Lu4ZnSi2Au (P42/mnm) by ML-r2SCAN meta-GGA => width of hyperbolic range 0.00 eV
Ba$_2$MgZn$_2$As$_2$O$_2$ (#139) by ML-r2SCAN meta-GGA => mean sound speed 3.0 km/s